crystal	space group	functional	bulk modulus B [GPa]
NiCoBaP2	I-4m2, no. 119	ML-r²SCAN	82
C4H2CoN2Se5S	P21, no. 4	ML-r2SCAN+rVV10	15
SnLa9As3S10	R3, no. 146	ML-r2SCAN+rVV10	65
Mn4GaAl5	C2/m	ML-r²SCAN	92
Cd6Tl2O	P42/mmc	ML-r²SCAN	47
AlFeMn7V3	P3m1, no. 156	ML-r²SCAN	91
Al2Ag4Y	I4/mmm, no. 139	ML-r²SCAN	101
In2CdAg	P4/mmm, no. 123	ML-r²SCAN	57